Properties predicted by machine learning for possibly hypothetical materials (not simulated directly)

1. Ni3Sn4 (20-1) on top of Al (111): ML-r2SCAN+rVV10 (remark: this method failed a lab check) work of separation 2.19 J/m²
2. CsF (100) on top of La2TiO5 (010): ML-r2SCAN+rVV10 (remark: this method failed a lab check) work of separation 0.88 J/m²